{"formula": "NaAuS", "sg": "Ccce", "xc": "ML-r2SCAN shifted to the HSE06 gap", "optical absorption edge at 1 μm⁻¹ (direct transitions only) [eV]": 3.32}
{"formula": "Sr2ZnPdO5", "sg": "Cmc21", "xc": "ML-r2SCAN shifted to the HSE06 gap", "optical absorption edge at 1 μm⁻¹ (direct transitions only) [eV]": 2.25}
{"formula": "C8H8Ru2O2", "sg": "P-1", "xc": "ML-r2SCAN+rVV10 shifted to the HSE06 gap", "optical absorption edge at 1 μm⁻¹ (direct transitions only) [eV]": 3.54}
{"formula": "Cr2FeGaO6", "sg": "P1", "xc": "ML-r2SCAN+U shifted to the HSE06 gap", "optical absorption edge at 1 μm⁻¹ (direct transitions only) [eV]": 3.09}
{"formula": "Y2Ti3O9", "sg": "Pmc21", "xc": "ML-r2SCAN shifted to the HSE06 gap", "optical absorption edge at 1 μm⁻¹ (direct transitions only) [eV]": 4.34}
{"formula": "Sr3Bi4O9", "sg": "P21/m", "xc": "ML-r2SCAN+rVV10 shifted to the HSE06 gap", "optical absorption edge at 1 μm⁻¹ (direct transitions only) [eV]": 3.28}
{"formula": "cesium sodium bismuth chloride (Cs2NaBiCl6)", "sg": "P21/c", "xc": "ML-r2SCAN shifted to the HSE06 gap with spin–orbit coupling", "optical absorption edge at 1 μm⁻¹ (direct transitions only) [eV]": 3.90}
{"formula": "Sr2FeAs2", "sg": "Cmc21", "xc": "ML-r2SCAN+rVV10 shifted to the HSE06 gap", "optical absorption edge at 1 μm⁻¹ (direct transitions only) [eV]": 1.46}
{"formula": "Cs3Mg2NpS6", "sg": "C2/m", "xc": "ML-r2SCAN+rVV10 shifted to the HSE06 gap", "optical absorption edge at 1 μm⁻¹ (direct transitions only) [eV]": 2.12}
{"formula": "CuHPO3·2H2O", "sg": "P21/c", "xc": "ML-r2SCAN+rVV10 shifted to the HSE06 gap", "optical absorption edge at 1 μm⁻¹ (direct transitions only) [eV]": 4.53}
{"formula": "Cs3Fe2(AsO4)3", "sg": "Pca21", "xc": "ML-r2SCAN+U shifted to the HSE06 gap", "optical absorption edge at 1 μm⁻¹ (direct transitions only) [eV]": 4.20}
{"formula": "ZnIr2F4", "sg": "Pca21", "xc": "ML-r2SCAN+rVV10 shifted to the HSE06 gap", "optical absorption edge at 1 μm⁻¹ (direct transitions only) [eV]": 2.00}